Properties predicted by machine learning for possibly hypothetical materials (not simulated directly):

[ML-r²SCAN] Ca6In5Ge (Cmmm): shear modulus = 22.6 GPa